ML-r²SCAN gives Pd₄In₉Zn₃ (Pm3̄m) an estimated band gap of 0.0 eV.
ML-r²SCAN predicts that the (103) surface of Co8Ge (I4/mmm) has a surface energy of 2.3 J/m^2.
ML-r²SCAN predicts that the ScCu₂Ga/GaAs(001) interface has an interfacial energy of 0.1 J/m^2.
ML-HSE predicts that TaAl₂NaN₄ (R3̄m) has an estimated band gap of 1.9 eV.
ML-r²SCAN+rVV10 gives a N₂H₈MoS₄(011) slab (Pnma) an ionization energy of 5.5 eV.
ML-r²SCAN gives a Sm₂Na₂SiS₆(101̄) slab (Cc) (remark: 4f levels left out) an ionization energy of 5.3 eV.
ML-r²SCAN predicts that InFeLa₃Se₇ (P6₃) (T = 300 K) has an isotope-pure lattice thermal conductivity (LTC) of 0.6 W/(m K).
ML-r²SCAN with HSE06's shift predicts that amorphous hafnium zirconium aluminum oxide (Zr/(Hf+Zr+Al) = 0.16, Al/(Hf+Zr+Al) = 0.12) (remark: a learned potential made the glass; this method failed a lab check) has an estimated Tauc gap energy ET of 5.4 eV.
ML-r²SCAN+rVV10 predicts that Sb₁₂H₄Al₂Br₂Cl₄ (C2/c) has an average electron effective mass of 0.4 m_0.
ML-r²SCAN+rVV10 gives a TaBO₄(110)/CaCO₃(0001) junction (remark: this method failed a lab check) a work of separation of 0.9 J/m^2.
ML-r²SCAN predicts that an AlPtRh(210) slab (Pnma) has a fluorine adsorption energy calculated with the r²SCAN functional of -0.9 eV.
ML-HSE predicts that a BiCsO₂(210) slab (Pbcm) (from the bulk band edges) has an ionization energy of 5.2 eV.
ML-r²SCAN predicts that CuPd₂Fe (I4/mmm) has a B0 of 180 GPa.
ML-HSE predicts that Ti on Al's site in AgAlSi2As4 (I-4) (remark: further charges may be stable) has a (0/−1) defect level above the top of the valence band of 1.1 eV.
ML-r²SCAN gives Ir₃HoO₆ (C2/m) (remark: without LO-TO splitting) a maximum zone-center phonon frequency (no LO-TO splitting) of 659 cm-1.
ML-LDA gives the (0001) surface of Sc2VC2 (P-3m1) a workfunction of 4.2 eV.
ML-r²SCAN with HSE06 band edges gives the HfRh/Ge(001) interface (remark: this method failed a lab check) a φBn of 0.5 eV.
ML-r²SCAN gives Cu and Pt on each other's sites in Cu₇Pt₅ (C222) (charge: 0) an antisite pair formation energy (nearby sites) of 0.0 eV.
ML-r²SCAN gives the (201) surface of PdSn2O6 (P42/mnm) an ionization energy of 7.0 eV.
ML-r²SCAN+rVV10 predicts that Bi₂Te₂Se (2L) (remark: this method failed a lab check) has a work of separation of 0.29 J/m^2.
ML-r²SCAN predicts that VBaTeO₆ (P312) (remark: without LO-TO splitting) has a maximum zone-center phonon frequency (no LO-TO splitting) of 702 cm-1.
an ML model of a dielectric-dependent hybrid + SOC gives KTaO3/PbSnO3 on PrScO3(001) (remark: this method failed a lab check) a valence band offset of KTaO₃ with respect to PbSnO₃ of -0.5 eV.
ML-r²SCAN gives the (31-42) surface of Cu7Ni7Bi3Ru (R-3) a workfunction of 4.4 eV.
ML-r²SCAN with HSE06 band edges gives a germanium-for-aluminum substitution in Al₂BiCsO₆ (Pmn2₁) (remark: further charges may be stable) a (0/−1) defect level above the top of the valence band of 2.7 eV.
ML-r²SCAN predicts that Sc and Al on each other's sites in Al₅PtSc (P4/mmm) (charge: 0) has an antisite pair formation energy (nearby sites) of 1.7 eV.
ML-r²SCAN predicts that HfPbSi₂O₇ (C2) has an ε_elec from r2SCAN of 3.8.
ML-r²SCAN with HSE06 band edges predicts that Co2Si on AlGaN2(0001) (remark: this method failed a lab check) has a φBn of 1.8 eV.
ML-r²SCAN with HSE06's shift gives a-SiAlBON (30.7 at.% Si, 4.8 at.% Al, 4.4 at.% B, 30.1 at.% O and 30.1 at.% N) (remark: a learned potential made the glass; this method failed a lab check) an estimated Tauc gap energy ET of 5.1 eV.
ML-r²SCAN predicts that Al₅Cu₄ (Immm) has a B0 of 124 GPa.
ML-HSE predicts that AlCuTeSe (I2₁2₁2₁) has an optical permittivity ε_opt of 7.0.
ML-r²SCAN gives SnCoFe₆V₄TaHf (P4mm) a plasma frequency of 2.9 eV.
ML-r²SCAN+rVV10 predicts that the (10-17) surface of B6C3O2F10 (R-3m) (from the bulk band edges) has an ionization energy of 7.9 eV.